These calculated values have been blurred a little, so none is exact.

The approximate r²SCAN+rVV10 with HSE06 band edges functional places the valence-band edge of Y2Ti2O7 above that of Cs2PtCl6 for Fd-3m Y2Ti2O7(110)/Fm-3m Cs2PtCl6(110) at 0.49 eV.
Here the valence-band edge of CrN above that of Ba3TiS5 for Fm-3m CrN(100)/I4/mcm Ba3TiS5(001) is given by approximate r²SCAN+rVV10 with HSE06 band edges as about -0.54 eV.
In this work, the valence-band edge of Ba3P2O8 above that of Bi2Te2S for R-3m Ba3P2O8(0001)/R-3m Bi2Te2S(0001) at the approximate r²SCAN+rVV10 with HSE06 band edges level is about -0.4 eV.
For Pnnm FeSe2(010)/Pmn2_1 Te2SO7(010), the valence-band edge of FeSe2 above that of Te2SO7 at the approximate r²SCAN+rVV10 with HSE06 band edges level of theory is about 3.61 eV.
The approximate r²SCAN+rVV10 with HSE06 band edges functional places the valence-band edge of KAgO above that of AlInN2 for I4/mmm KAgO(110)/Pmc2_1 AlInN2(110) [wurtzite (10-10)] at about -1.06 eV.
In the approximate r²SCAN+rVV10 with HSE06 band edges description of P-4m2 AlInAs2(100) [zincblende (110)]/Fm-3m LaP(100), the valence-band edge of AlInAs2 above that of LaP is about -1.07 eV.
The approximate r²SCAN+rVV10 with HSE06 band edges value of the valence-band edge of MgMoO4 above that of HgCdO2 for C2/m MgMoO4(010)/C2/m HgCdO2(11-1) is about -1.1 eV.
[approximate r²SCAN+rVV10 with HSE06 band edges] The valence-band edge of Ba2ZnN2 above that of Gd3BiO3 for I4/mmm Ba2ZnN2(101)/C2/m Gd3BiO3(001) (remark: 4f levels left out) is about -1.60 eV.
The valence-band edge of InNbO4 above that of BaWO4 obtained with approximate r²SCAN+rVV10 with HSE06 band edges for P2/c InNbO4(010) on I41/a BaWO4(101) is 0.00 eV.
The approximate r²SCAN+rVV10 with HSE06 band edges prediction for the valence-band edge of ScPdSb above that of MgSe2 of F-43m ScPdSb(100)/Pa-3 MgSe2(100) is about 2.29 eV.
The valence-band edge of GeAsSe above that of Cs2ZrCl6 obtained with approximate r²SCAN+rVV10 with HSE06 band edges for Pnna GeAsSe(001)/Fm-3m Cs2ZrCl6(100) is 1.02 eV.
